Surrogate-model predictions

β-Si3N4, missing N atom beside Ca on the Si site
functional: ML-predicted HSE06
binding energy associated with Ca_Si(-2) + v_N(-1) → Ca_Si–v_N(-3): 0.6 eV

bixbyite In2O3, carbon on the indium site paired with a zirconium atom occupying an indium site
functional: estimated HSE06
binding energy in the neutral charge state: 0.2 eV